Estimates, from a fitted model

# ML-estimated coefficient of linear thermal expansion [×10⁻⁶ K⁻¹]; ML-estimated formation enthalpy [eV atom⁻¹]; ML-estimated bulk modulus [GPa]; ML-estimated coefficient of thermal conductivity [W/(cm K)]
Mg3(BS3)2 is 11.8, -1.14, 52, 0.031
Cu2GdTaO6 is 8.0, -2.40, 125, 0.022
Nd0.1Pr0.9N0.94 is 9.3, -1.60, 131, 0.025
Lu2CuTe2Se2O14 is 10.2, -1.80, 62, 0.024
I2.7Br0.3N is 37.6, 0.33, 9.5, 0.009
Nd2Ga3TeI9O33 is 19.6, -1.10, 41.3, 0.011
Ag0.92Na0.08Cl is 31.5, -0.73, 38.9, 0.0039
LuPO3 is 8.6, -3.15, 104, 0.052
CDyFe2Rh2 is 8.9, -0.43, 171, 0.071
Cr0.81As8S7.29 is 23.7, -0.22, 15.4, 0.016
Co0.969Ta2.94Nb0.06Se6 (P6322) is 12.0, -0.86, 87, 0.021
EuSr2P2 is 14.9, -1.34, 41.8, 0.023
Zr2AlS (P63/mmc) is 9.5, -1.15, 120, 0.22
CrPbSe4 is 11.9, -0.44, 40.3, 0.010
Ag0.94Ti0.83Ni0.17O2 is 9.9, -2.08, 149, 0.018
Zn5PdO7 is 11.9, -1.46, 165, 0.033
Rb3Ho2Ir4 is 18.8, -0.23, 41.2, 0.14
Ru0.23Pt0.77 is 8.3, 0.04, 277, 0.49
Rh5Co3 is 10.9, 0.01, 230, 0.9
IS is 36.5, 0.05, 9.1, 0.014
Cu0.05Zn0.95 is 23.6, -0.06, 83, 0.78
Li2Se2O7 is 25.0, -1.27, 31.6, 0.023
PrRuO3 is 9.3, -2.45, 176, 0.033
Dy2Ti2S7 is 13.7, -1.85, 87, 0.009